crystal & theory & remark & electron barrier from the first layer into the second [eV] \\
\hline
β-Ga2O3/β-Al0.25Ga1.75O3 on β-Al0.25In0.25Ga1.5O3(010) & an ML model of a dielectric-dependent hybrid + spin-orbit coupling & this method failed a lab check & 0.23 \\
Sr0.5Ca0.5TiO3/BiAlO3 on KTaO3(001) & an ML model of a dielectric-dependent hybrid + spin-orbit coupling & this method failed a lab check & -0.39 \\
KTaO$_{3}$/BiInO$_{3}$ interface, coherently strained to (001)-oriented KTa$_{0.25}$Nb$_{0.75}$O$_{3}$ & an ML model of a dielectric-dependent hybrid + spin-orbit coupling & this method failed a lab check & 0.68 \\
β-AlIn$_{0.25}$Ga$_{0.75}$O$_{3}$/β-Al$_{0.25}$In$_{0.25}$Ga$_{1.5}$O$_{3}$ interface, coherently strained to (001)-oriented β-In$_{0.25}$Ga$_{1.75}$O$_{3}$ & an ML model of a dielectric-dependent hybrid + spin-orbit coupling & this method failed a lab check & -0.50 \\
β-Al$_{0.25}$In$_{0.5}$Ga$_{1.25}$O$_{3}$/β-AlIn$_{0.5}$Ga$_{0.5}$O$_{3}$ interface, coherently strained to (010)-oriented β-Al$_{0.75}$In$_{0.25}$GaO$_{3}$ & an ML model of a dielectric-dependent hybrid + spin-orbit coupling & this method failed a lab check & 0.34 \\
Ba$_{0.5}$Sr$_{0.5}$ZrO$_{3}$/SrHfO$_{3}$ interface, coherently strained to (001)-oriented SrZr$_{0.25}$Sn$_{0.75}$O$_{3}$ & an ML model of a dielectric-dependent hybrid + spin-orbit coupling & this method failed a lab check & 0.82 \\
β-AlIn$_{0.25}$Ga$_{0.75}$O$_{3}$/β-Ga$_{2}$O$_{3}$ interface, coherently strained to (001)-oriented β-AlGaO$_{3}$ & an ML model of a dielectric-dependent hybrid + spin-orbit coupling & this method failed a lab check & -0.52 \\
β-(Al$_{0.625}$Ga$_{0.375}$)$_{2}$O$_{3}$/β-(In$_{0.25}$Ga$_{0.75}$)$_{2}$O$_{3}$ interface, coherently strained to (001)-oriented β-In$_{0.5}$Ga$_{1.5}$O$_{3}$ & an ML model of a dielectric-dependent hybrid + spin-orbit coupling & this method failed a lab check & -1.17 \\
BaTiO$_{3}$/Sr$_{0.5}$Pb$_{0.5}$Hf$_{0.75}$Ti$_{0.25}$O$_{3}$ interface, coherently strained to (001)-oriented YInO$_{3}$ & an ML model of a dielectric-dependent hybrid + spin-orbit coupling & this method failed a lab check & 0.93 \\
K0.5Na0.5NbO3/LaAl0.25In0.75O3 on K0.5Ag0.5NbO3(001) & an ML model of a dielectric-dependent hybrid + spin-orbit coupling & this method failed a lab check & 2.54 \\
BaSnO3/SrZr0.25Hf0.75O3 on Ca0.5Pb0.5Hf0.25Sn0.75O3(001) & an ML model of a dielectric-dependent hybrid + spin-orbit coupling & this method failed a lab check & 2.94 \\
BaTiO$_{3}$/Ba$_{0.5}$Sr$_{0.5}$Zr$_{0.25}$Ti$_{0.75}$O$_{3}$ interface, coherently strained to (001)-oriented PbTiO$_{3}$ & an ML model of a dielectric-dependent hybrid + spin-orbit coupling & this method failed a lab check & -0.01 \\
β-AlGaO$_{3}$/β-Al$_{0.5}$In$_{0.5}$GaO$_{3}$ interface, coherently strained to (010)-oriented β-Al$_{0.25}$Ga$_{1.75}$O$_{3}$ & an ML model of a dielectric-dependent hybrid + spin-orbit coupling & this method failed a lab check & -1.26 \\
BiScO$_{3}$/La$_{0.5}$Bi$_{0.5}$ScO$_{3}$ interface, coherently strained to (001)-oriented KTaO$_{3}$ & an ML model of a dielectric-dependent hybrid + spin-orbit coupling & this method failed a lab check & 0.30 \\
Ba$_{0.5}$Sr$_{0.5}$ZrO$_{3}$/PbHf$_{0.5}$Ge$_{0.5}$O$_{3}$ interface, coherently strained to (001)-oriented SrZr$_{0.75}$Ge$_{0.25}$O$_{3}$ & an ML model of a dielectric-dependent hybrid + spin-orbit coupling & this method failed a lab check & -1.08 \\
β-Al$_{0.5}$In$_{0.25}$Ga$_{1.25}$O$_{3}$/β-(Al$_{0.75}$Ga$_{0.25}$)$_{2}$O$_{3}$ interface, coherently strained to (001)-oriented β-In$_{0.5}$Ga$_{1.5}$O$_{3}$ & an ML model of a dielectric-dependent hybrid + spin-orbit coupling & this method failed a lab check & 0.91 \\
SrSnO$_{3}$/Sr$_{0.5}$Pb$_{0.5}$ZrO$_{3}$ interface, coherently strained to (001)-oriented Sr$_{0.5}$Pb$_{0.5}$SnO$_{3}$ & an ML model of a dielectric-dependent hybrid + spin-orbit coupling & this method failed a lab check & 1.47 \\
SrHfO$_{3}$/BiScO$_{3}$ interface, coherently strained to (001)-oriented GdScO$_{3}$ & an ML model of a dielectric-dependent hybrid + spin-orbit coupling & this method failed a lab check & -1.50 \\
YScO3/La0.5Bi0.5Al0.25In0.75O3 on KTaO3(001) & an ML model of a dielectric-dependent hybrid + spin-orbit coupling & this method failed a lab check & -1.82 \\
NaTaO$_{3}$/LaGaO$_{3}$ interface, coherently strained to (001)-oriented La$_{0.5}$Bi$_{0.5}$Al$_{0.25}$Sc$_{0.75}$O$_{3}$ & an ML model of a dielectric-dependent hybrid + spin-orbit coupling & this method failed a lab check & 1.47 \\
β-(In$_{0.25}$Ga$_{0.75}$)$_{2}$O$_{3}$/β-(Al$_{0.375}$Ga$_{0.625}$)$_{2}$O$_{3}$ interface, coherently strained to (−201)-oriented β-Al$_{0.25}$In$_{0.5}$Ga$_{1.25}$O$_{3}$ & an ML model of a dielectric-dependent hybrid + spin-orbit coupling & this method failed a lab check & 0.54 \\
SrSnO$_{3}$/AgTa$_{0.25}$Sb$_{0.75}$O$_{3}$ interface, coherently strained to (001)-oriented PbSnO$_{3}$ & an ML model of a dielectric-dependent hybrid + spin-orbit coupling & this method failed a lab check & -1.18 \\
SrHf$_{0.5}$Ti$_{0.5}$O$_{3}$/BaSnO$_{3}$ interface, coherently strained to (001)-oriented LaScO$_{3}$ & an ML model of a dielectric-dependent hybrid + spin-orbit coupling & this method failed a lab check & -1.63 \\
β-Al$_{1.25}$In$_{0.5}$Ga$_{0.25}$O$_{3}$/β-Al$_{0.25}$In$_{0.25}$Ga$_{1.5}$O$_{3}$ interface, coherently strained to (−201)-oriented β-Al$_{0.25}$In$_{0.25}$Ga$_{1.5}$O$_{3}$ & an ML model of a dielectric-dependent hybrid + spin-orbit coupling & this method failed a lab check & -0.54 \\